A machine-learned model estimated all of the following values to approximate the stated functional; they are not calculations or measurements. Some random noise has been added.

We consider a pair of adjacent defects in SnO2 comprising one Pd atom in an interstitial position and Ba substituting for Sn (remark: all defects neutral), for which the surrogate HSE06 defect-pair binding energy is about 4.3 eV.
Property: defect binding energy (pair and separate parts all uncharged, positive means bound); system: a pair of adjacent defects in bulk 2H-WS2 comprising substitutional Re on the W site and a vacant S site; surrogate HSE06 value: 0.4 eV.
If you need the neutral-pair binding energy (positive when the pair is more stable than its separate neutral parts) for the 1NN complex of the O monovacancy with a single Ta interstitial in bixbyite Y2O3, surrogate HSE06 gives 1.66 eV.
With exchange and correlation described by surrogate HSE06, the neutral-pair binding energy (positive when the pair is more stable than its separate neutral parts) for a pair of adjacent defects in GaAs comprising interstitial Cr and an interstitial W atom is about 1.5 eV.
Note that the surrogate HSE06 pair binding energy (energy of the isolated neutral defects minus that of the neutral pair) for the nearest-neighbour configuration of the S vacancy and substitutional Al on the Mo site in MoS2 (P63/mmc) is 1.5 eV.
Method: surrogate HSE06; property: binding energy (drop in energy from two distant neutral defects to one neutral pair); structure: H at a site normally held by C next to an extra C atom between lattice sites in SiC (P63mc); value: 5.5 eV.
Note on a pair of adjacent defects in InGaAs2 comprising interstitial B and an extra Li atom between lattice sites: defect-pair binding energy (all species neutral, positive for attraction) with surrogate HSE06 is about 1.0 eV.
Using surrogate HSE06, we find that the pair binding energy for C occupying one Zn site and the Se-on-S substitution in adjacent positions in the ZnS (F-43m) lattice (remark: all defects neutral) is 0.73 eV.
System: a pair of adjacent defects in In2O3 (Ia-3) comprising La at a site normally held by In and the Sc interstitial; functional: surrogate HSE06; neutral-pair binding energy: about 0.9 eV.
Modelling Ag substituting for W and a single Pt adatom in adjacent positions in the monolayer WSe2 lattice with surrogate HSE06, one finds that the defect-pair binding energy (all species neutral, positive for attraction) is 2.4 eV.
The surrogate HSE06 data give the neutral-pair binding energy for the Pt_i defect adjacent to Ru substituting for In in In2O3 (Ia-3) as 0.8 eV.
For the 1NN complex of a single B interstitial with Zr at a site normally held by Sn in SnO, the surrogate HSE06 binding energy (drop in energy from two distant neutral defects to one neutral pair) is -0.3 eV.
